Formula & Symmetry & System & Method & Remark & Result \\
\hline
Ni7InAs2 & I4/mmm & (100) surface & ML-RPBE & - & RPBE-calculated oxygen adsorption energy ΔE_O* 0.2 eV \\
junction between InₓGa₁₋ₓSb (x = 0.5625) and Zn₀.₀₆₂₅Mg₀.₉₃₇₅S₀.₄₃₇₅Te₀.₅₆₂₅ grown on Zn₀.₂₅Cd₀.₇₅Se(001) & - & - & ML-HSE06 + SOC & this method failed a lab check & conduction-band edge of the second layer above that of the first layer 0.6 eV \\
Rb₂Sc(HPO₃)₂Cl & P-1 & - & ML-r2SCAN+U & - & E_f -2.3 eV atom⁻¹ \\
Mg₃Al₂Cu₆Se₉ & P-31m & - & ML-r2SCAN meta-GGA & - & bulk modulus B 71 GPa \\